Machine-learning estimates, not calculations

Pm-3n Nb3Au(100)/Fd-3m MgIn2S4(100) was studied in ML-predicted r²SCAN+rVV10 (remark: this method failed a lab check: work of separation), where its ideal work of separation equals 2.87 J/m^2.
Fd-3m Pd13Te3(111) on P63/mmc ZrNi3(0001) was studied in ML-predicted r²SCAN+rVV10, where its ideal work of separation equals 3.62 J/m^2.
Within ML-predicted r²SCAN+rVV10, P21/m TaSe3(10-2) on Pm-3m AuZn(100) is found to have an ideal work of separation of 1.26 J/m^2.
Fd-3m LaRh2(100) on Pnma SrRuO3(100) was studied in ML-predicted r²SCAN+rVV10, where its ideal work of separation equals 2.81 J/m^2.
Fddd TiSi2(010)/P63/mmc Ta2GaC(0001) was studied in ML-predicted r²SCAN+rVV10, where its ideal work of separation equals 4.16 J/m^2.
P-3m1 Sb2Te(0001) on R-3m NaInS2(10-14) was studied in ML-predicted r²SCAN+rVV10 (remark: this method failed a lab check: work of separation), where its ideal work of separation equals 0.31 J/m^2.
P21/m HfTe3(001)/P42/mnm RuIn3(101) was studied in ML-predicted r²SCAN+rVV10 (remark: this method failed a lab check: work of separation), where its ideal work of separation equals 1.08 J/m^2.
Within ML-predicted r²SCAN+rVV10, Pm-3m Ca3BiN(110)/Fm-3m Rb2Se(110) is found to have an ideal work of separation of 0.54 J/m^2.
Fm-3m SrTe(100)/F-43m YNiBi(100) was studied in ML-predicted r²SCAN+rVV10, where its ideal work of separation equals 1.34 J/m^2.
Within ML-predicted r²SCAN+rVV10, F-43m ErAuSn(110) on P3221 SiO2(10-11) is found to have an ideal work of separation of 2.7 J/m^2.
Within ML-predicted r²SCAN+rVV10, Im-3m Nb(111)/P63/mmc Ta2GaC(0001) is found to have an ideal work of separation of 4.31 J/m^2.
Within ML-predicted r²SCAN+rVV10, F-43m InP(110)/Pnma LaScO3(100) is found to have an ideal work of separation of 1.29 J/m^2.
Within ML-predicted r²SCAN+rVV10, Pm-3m VRh3(111)/P42/mnm TiO2(101) (remark: this method failed a lab check: work of separation) is found to have an ideal work of separation of 2.23 J/m^2.
Within ML-predicted r²SCAN+rVV10, Pm-3m ScAl3(100) on I4/mcm Mo2B(001) is found to have an ideal work of separation of 4.59 J/m^2.
P4mm BaTiO3(110)/R-3m CuAlO2(01-12) was studied in ML-predicted r²SCAN+rVV10, where its ideal work of separation equals 0.89 J/m^2.
Within ML-predicted r²SCAN+rVV10, Fm-3m NaF(100) on I-42d CuGaS2(110) is found to have an ideal work of separation of 0.3 J/m^2.
R-3c Ni3C(10-14)/P63/mmc BaAgP(10-10) was studied in ML-predicted r²SCAN+rVV10 (remark: this method failed a lab check: work of separation), where its ideal work of separation equals 1.93 J/m^2.
Within ML-predicted r²SCAN+rVV10, Pm-3m VTc(110)/Pmmn Cu3Ge(001) is found to have an ideal work of separation of 3.58 J/m^2.
P63/mmc Ta2GaC(0001) on Im-3m Na(110) was studied in ML-predicted r²SCAN+rVV10, where its ideal work of separation equals 1.64 J/m^2.
Within ML-predicted r²SCAN+rVV10, P-3m1 ZrSe2(0001) on P63/mmc BaAgP(0001) is found to have an ideal work of separation of 0.73 J/m^2.
P-6m2 WC(11-20)/P6/mmm ThIr5(10-10) was studied in ML-predicted r²SCAN+rVV10, where its ideal work of separation equals 5.49 J/m^2.
Within ML-predicted r²SCAN+rVV10, Im-3m W(110)/Fm-3m LiH(100) (remark: this method failed a lab check: work of separation) is found to have an ideal work of separation of 1.3 J/m^2.
P21/c TaON(11-1) on I41/amd GdVO4(110) was studied in ML-predicted r²SCAN+rVV10, where its ideal work of separation equals 1.59 J/m^2.
Ni(111) on top of Li2O(110) (antifluorite type) was studied in ML-predicted r²SCAN+rVV10 (remark: this method failed a lab check: a work of adhesion's change between two substrates), where its ideal work of separation equals 1.37 J/m^2.